LaMg(111) [Pm-3m] deposited on MoP(10-11) [P-6m2]; ML-r²SCAN+rVV10; shortest distance across the interface 2.7 angstrom
Fe2B(001) [I4/mcm] deposited on SiO2(10-10) [P3221]; ML-r²SCAN+rVV10; shortest distance across the interface 1.8 angstrom
PrNbO4(110) [C2/c] deposited on MnSe(100) [Fm-3m]; ML-r²SCAN+rVV10; shortest distance across the interface 2.1 angstrom
BeSe(110) [F-43m] deposited on Na3AgO2(001) [Ibam]; ML-r²SCAN+rVV10; shortest distance across the interface 3.0 angstrom
P6/mmm YSi2(10-11) on P63mc ZnS(10-10) [4H polytype]; ML-r²SCAN+rVV10; shortest distance across the interface 2.4 angstrom
Fd-3m NdPt2(111) on I4/mmm Ca4As2O(001), fit 2; ML-r²SCAN+rVV10; shortest distance across the interface 2.6 angstrom
R-3m NaScO2(10-14) on R-3m Al4C3(0001); ML-r²SCAN+rVV10; shortest distance across the interface 1.9 angstrom
WS2(0001) [P63/mmc] deposited on Cu(100) [Fm-3m], fit 4; ML-r²SCAN+rVV10; shortest distance across the interface 2.3 angstrom
RuAs2(101) [Pnnm] deposited on SiO2(001) [P41212]; ML-r²SCAN+rVV10; shortest distance across the interface 1.9 angstrom
ZnGa2S4(100) [I-4] deposited on ThNi2(10-10) [P6/mmm]; ML-r²SCAN+rVV10; shortest distance across the interface 2.2 angstrom
AlInAs2(100) [P-4m2] [zincblende (110)] deposited on Sr2NI(0001) [R-3m]; ML-r²SCAN+rVV10; shortest distance across the interface 3.2 angstrom
Ti4O5(001) [I4/m] deposited on La2O2S(0001) [P-3m1], fit 2; ML-r²SCAN+rVV10; shortest distance across the interface 2.0 angstrom
P63/mmc WB2(0001) on R-3c Cr2O3(0001); ML-r²SCAN+rVV10; shortest distance across the interface 2.1 angstrom
Fm-3m Al(110) on P21/c CaTiSiO5(100); ML-r²SCAN+rVV10; shortest distance across the interface 1.8 angstrom
Ga(001) [Cmce] deposited on Si3Ge(210) [P-4m2] [diamond structure (310)]; ML-r²SCAN+rVV10; shortest distance across the interface 2.4 angstrom
P63/mmc WSe2(0001) on P4/mmm TlAlF4(001); ML-r²SCAN+rVV10; shortest distance across the interface 3.4 angstrom
ZnP2(001) [P43212] deposited on YScO3(001) [Pnma], fit 3; ML-r²SCAN+rVV10; shortest distance across the interface 1.9 angstrom
P63/mmc C(0001) on C2/c PrNbO4(22-1); ML-r²SCAN+rVV10; shortest distance across the interface 2.8 angstrom
LaCu2(10-11) [P6/mmm] deposited on PrMg(111) [Pm-3m]; ML-r²SCAN+rVV10; shortest distance across the interface 2.6 angstrom
Li2O(111) [Fm-3m] deposited on Mo2N(100) [I41/amd]; ML-r²SCAN+rVV10; shortest distance across the interface 2.0 angstrom
ErSb(100) [Fm-3m] deposited on ZrO2(111) [Fm-3m]; ML-r²SCAN+rVV10; shortest distance across the interface 2.2 angstrom
I4/mmm ZrH2(101) on R-3 ZnGeO3(0001); ML-r²SCAN+rVV10; shortest distance across the interface 2.0 angstrom
MoS2(0001) [R3m] deposited on ZnSiN2(100) [Pna21], fit 2; ML-r²SCAN+rVV10; shortest distance across the interface 2.8 angstrom
F-43m LiZnN(110) on Pmc21 AlGaN2(100) [wurtzite (11-20)]; ML-r²SCAN+rVV10; shortest distance across the interface 1.9 angstrom
KMgF3(100) [Pm-3m] deposited on CuAlTe2(001) [I-42d]; ML-r²SCAN+rVV10; shortest distance across the interface 3.1 angstrom
I4/mmm VNi3(112) on I41/amd Sn(100); ML-r²SCAN+rVV10; shortest distance across the interface 2.5 angstrom
LaCd(110) [Pm-3m] deposited on AgGaO2(101) [I-42d]; ML-r²SCAN+rVV10; shortest distance across the interface 2.2 angstrom
P4/nmm LaOBr(001) on P63/mmc Li3P(0001); ML-r²SCAN+rVV10; shortest distance across the interface 2.6 angstrom
Ti6O(0001) [P-31c] deposited on Cu2O(111) [Pn-3m]; ML-r²SCAN+rVV10; shortest distance across the interface 2.0 angstrom
Li(110) [Im-3m] deposited on GaAs(110) [F-43m]; ML-r²SCAN+rVV10; shortest distance across the interface 2.5 angstrom
Fm-3m Cu(110) on Ia-3 Y2O3(110); ML-r²SCAN+rVV10; shortest distance across the interface 1.9 angstrom
NbAs(001) [I41md] deposited on La2O3(0001) [P-3m1]; ML-r²SCAN+rVV10; shortest distance across the interface 2.1 angstrom